# Properties predicted by machine learning for real and hypothetical materials (not calculations)

a largely disordered NiSr/amorphous HfSiO4 gate stack, with 2 O/nm² at the interface was studied in ML-r2SCAN (remark: a learned potential made the glass), where its work of separation with slabs frozen at the interface geometry equals 2.41 J/m². non-crystalline Si0.58La0.42O1.58N0.14 was studied in ML-r2SCAN (remark: a learned potential made the glass), where its formation energy E_f equals -3.13 eV/atom. The (110) surface of Na3NbS4 (Fdd2) was studied in ML-r2SCAN+rVV10, where its surface energy γ equals 0.38 J/m². The (100) surface of NbSi2 (P4/m) was studied in an ML model of the study of adsorption in HSE06 (starting from r2SCAN's structures), where its HSE06 adsorption energy of H equals -0.35 eV. Within ML-r2SCAN+rVV10, non-crystalline Al2O3-SrO (molar ratio 62.6:37.4) (remark: a learned potential made the glass) is found to have a ΔEf of -3.27 eV/atom. Within ML-GW (G0W0 from r2SCAN), NaYP2S6 (P-1) is found to have an estimated band gap of 4.25 eV. Within ML-r2SCAN+U, CuBe4CoO6 (copper beryllium cobalt oxide) (P-3m1) is found to have an effective mass of electrons of 1.81 m₀. Within ML-r2SCAN with HSE06 band edges, O on Sb's site in Cs3SmSb2 (Pccm) (remark: further charges may be stable; 4f levels left out) is found to have a (−/0) CTL above the VBM of 1.46 eV.